Surrogate-model predictions

{"compound": "SiC", "space_group": "F-43m", "system": "Fe migration by the interstitial mechanism, 3C, charge +1", "method": "ML-DFT-r2SCAN", "migration barrier [eV]": 2.56}